Estimates for ideal, clean interfaces

ML-r2SCAN+rVV10 run on I4/mmm Gd2BiO2(001) deposited on Pm-3m Cu3Au(111) finished: work of separation = 2.5 J m-2
ML-r2SCAN+rVV10 run on Fm-3m Pb(100) on F-43m AlAs(100) (remark: this method failed a lab check: work of separation) finished: work of separation = 0.9 J m-2
ML-r2SCAN+rVV10 run on I-42m Ag2ZnSnS4(001) deposited on P6_3mc ZnO(11-20) finished: work of separation = 1 J m-2
ML-r2SCAN+rVV10 run on C2/m NbSb2(001) deposited on Fd-3m Bi2Ru2O7(110) finished: work of separation = 3.2 J m-2
ML-r2SCAN+rVV10 run on I4/mmm TiH2(101) on Fm-3m K2Te(110) (remark: this method failed a lab check: work of separation) finished: work of separation = 0.5 J m-2
ML-r2SCAN+rVV10 run on Pnma NiSi(111) deposited on P6/mmm TaB2(10-12) finished: work of separation = 4 J m-2
ML-r2SCAN+rVV10 run on Ce(001) bonded to Pd2Si(10−11) (remark: this method has passed no lab check, and failed one on pairs that react) finished: work of separation = 3.1 J m-2
ML-r2SCAN+rVV10 run on Cr(110) on MoO3(100) (molybdite structure) (remark: this method failed a lab check: a work of adhesion's change between two substrates) finished: work of separation = 2.3 J m-2
ML-r2SCAN+rVV10 run on Pnnm CrB4(101) deposited on Pm-3m YZn(100) finished: work of separation = 3.1 J m-2
ML-r2SCAN+rVV10 run on Pm-3m RbCaF3(110) on Pm-3m CsBr(110) finished: work of separation = 0.6 J m-2
ML-r2SCAN+rVV10 run on P6_3/mmc Cr2AlC(0001) deposited on Fm-3m YSe(100) finished: work of separation = 2.1 J m-2
ML-r2SCAN+rVV10 run on Im-3m Cs(100) deposited on Pnma CuSbS2(001) (remark: this method failed a lab check: work of separation) finished: work of separation = 1.1 J m-2
ML-r2SCAN+rVV10 run on Ga(010) bonded to MgO(001) (remark: this method failed a lab check: a work of adhesion's change between two substrates) finished: work of separation = 0.4 J m-2
ML-r2SCAN+rVV10 run on P-62m TaN(11-20) deposited on Pnma GdAlO3(001) (remark: this method failed a lab check: work of separation) finished: work of separation = 1.7 J m-2
ML-r2SCAN+rVV10 run on P6_3/mmc C(0001) deposited on P6_3/mcm Ti5Si3(0001) finished: work of separation = 1.5 J m-2
ML-r2SCAN+rVV10 run on Im-3m Na(111) on Pm-3m PaIr3(110) finished: work of separation = 2.1 J m-2
ML-r2SCAN+rVV10 run on Pm-3m NiAl(110) deposited on F-43m GaAs(110) (remark: this method failed a lab check: work of separation) finished: work of separation = 1.5 J m-2
ML-r2SCAN+rVV10 run on P6_3mc ZnO(10-10) deposited on P2_1/m TiS3(10-1) finished: work of separation = 0.7 J m-2
ML-r2SCAN+rVV10 run on F-43m BeTe(110) deposited on C2/m HgCdO2(100) finished: work of separation = 0.9 J m-2
ML-r2SCAN+rVV10 run on Ca(111) bonded to YTaO4(010) (remark: this method failed a lab check: a work of adhesion's change between two substrates) finished: work of separation = 1.2 J m-2
ML-r2SCAN+rVV10 run on P6_3/mmc Na3As(0001) deposited on P3_121 GaPO4(0001) finished: work of separation = 2.7 J m-2
ML-r2SCAN+rVV10 run on P6/mmm TaB2(10-11) deposited on R-3m RbTmO2(0001) (remark: this method failed a lab check: work of separation) finished: work of separation = 0.4 J m-2
ML-r2SCAN+rVV10 run on Pnma FeB(001) deposited on Pm-3m ScPt3(110) finished: work of separation = 3.9 J m-2
ML-r2SCAN+rVV10 run on Hf(0001) bonded to WO3(−101) (remark: this method failed a lab check: a work of adhesion's change between two substrates) finished: work of separation = 2.4 J m-2